At the ML-r2SCAN level, a (001)-oriented surface of Sr2ZnSeS2 (P2/m) (from the bulk band edges) shows a valence band maximum below the vacuum level of 5.1 eV. According to ML-r2SCAN, a (100)-oriented surface of PdSnF6 (I4cm) (from the bulk band edges) has a valence band maximum below the vacuum level of 8.7 eV.